Estimated by a model fitted to DFT

1. InGaZnO4 (P2/m), tin at a gallium site beside beryllium substituting for indium, an ordered alloy: surrogate HSE06 (remark: shallow levels aren't counted) CBM-referenced depth of ε(+2/+1) 2.87 eV
2. cubic BN, one Ca atom in place of a host B atom immediately neighbouring interstitial K: ML-predicted HSE06 fixed-charge binding energy for Ca_B(0) + K_i(+1) → Ca_B–K_i(+1) 0.86 eV
3. wurtzite ZnO, Cu_Zn-Ni_i complex: ML-HSE06 (remark: shallow levels aren't counted) position of the +1/0 level above the VBM 1.82 eV
4. Ge, defect pair of a substitutional vanadium atom and a substitutional tellurium atom: ML-predicted hybrid DFT (HSE06) binding energy for ($\mathrm{Te_{Ge}}$-$\mathrm{vanadium_{Ge}}$)$^{•}$ formed from $\mathrm{Te_{Ge}}^{••}$ + $\mathrm{vanadium_{Ge}}$′ (positive if bound) 1.18 eV
5. wurtzite GaN (P63mc), Be_Ga-Ga_N pair: estimated HSE06 binding energy (positive if they attract) (Be_Ga(-1) + Ga_N(-1) → Be_Ga–Ga_N(-2)) 0.25 eV
6. theta-Al2O3 (C2/m), first-neighbour pair formed by a single F atom replacing O and Nb occupying one Al site: ML-HSE06 binding energy when E_F lies at the valence band's top -1.14 eV
7. rutile SnO2, nearest-neighbour configuration of a single F interstitial and Ca substituting for Sn: estimated HSE06 binding energy for E_F pinned at the conduction band's bottom -0.31 eV
8. hexagonal La2O3 (P-3m1), Sc occupying one La site with a single Co interstitial as its nearest neighbour: surrogate HSE06 (remark: shallow levels aren't counted) transition level above valence band (0/-1) 4.68 eV
9. cubic Sc2O3 (Ia-3), single Li atom replacing Sc paired with Zr occupying one Sc site at nearest-neighbour distance: ML-estimated HSE06 (remark: shallow levels aren't counted) -1/-3 level relative to the VBM 5.65 eV
10. wurtzite BeO, O monovacancy with the C_i defect as its nearest neighbour: estimated HSE06 (remark: shallow levels aren't counted) transition level above valence band (+1/0) 4.92 eV
11. wurtzite AlN, Cl_i defect directly beside one Be atom in an interstitial position: ML-predicted HSE06 (remark: shallow levels aren't counted) energy of the +3/+2 transition below the conduction band bottom 3.76 eV
12. monoclinic ZrO2, nearest-neighbour pair of the S-on-O substitution and Hf substituting for Zr: estimated HSE06 (remark: shallow levels aren't counted) transition level above valence band (0/-1) 5.07 eV
13. 4H-SiC, one Nb atom in place of a host C atom as a nearest neighbour of a single Pt atom replacing C: estimated HSE06 binding energy associated with Nb_C(+1) + Pt_C(+1) → Nb_C–Pt_C(+2) 0.35 eV
14. YOF (R-3m), interstitial Ta in the +2 charge state, rhombohedral: surrogate r2SCAN activation energy for migration 1.7 eV
15. SiGe (F-43m), Y in interstitial configuration carrying total charge +1, ordered zinc-blende: ML-estimated HSE06 hopping barrier for long-range diffusion 1.8 eV
16. zinc-blende GaP, complex of aluminum substituting for gallium and a manganese interstitial: estimated HSE06 binding energy when E_F lies at the valence band's top 0.09 eV
17. Si, vanadium interstitial paired with a substitutional Te atom: surrogate HSE binding energy (positive if they attract) (Te_Si(+1) + vanadium_i(+1) → Te_Si–vanadium_i(+2)) 0.34 eV
18. zinc-blende ZnTe, F atom at an interstitial site beside O at a Te site: estimated HSE06 binding energy (positive if they attract) (O_Te(0) + F_i(0) → O_Te–F_i(0)) 0.49 eV
19. ZrSiO4 (I41/amd), +3 state of the interstitial Y atom, zircon-type: estimated r2SCAN migration barrier 0.96 eV
20. β-Si3N4, complex of substitutional gallium on the nitrogen sublattice and tellurium substituting for nitrogen: surrogate HSE06 binding energy (positive if they attract) (Ga_N(-1) + Te_N(-1) → Ga_N–Te_N(-2)) 1.07 eV
21. bulk 2H-WS2, F_i-Fe_i complex: ML-HSE06 (remark: shallow levels aren't counted) transition level below conduction band (+1/0) 0.79 eV
22. C (Fd-3m), complex of F on the C site and the C vacancy: ML-estimated HSE06 fixed-charge binding energy for F_C(0) + v_C(-1) → F_C–v_C(-1) 5.4 eV
23. HfO2, Lu on Hf moving with a neighbouring V_Hf carrying total charge -5, monoclinic: ML-estimated r2SCAN migration barrier 2.89 eV
24. zinc-blende ZnS, In substituting for Zn and a single C atom replacing Zn side by side: ML-predicted HSE06 (remark: shallow levels aren't counted) E(+3/+1) − E_VBM 1.14 eV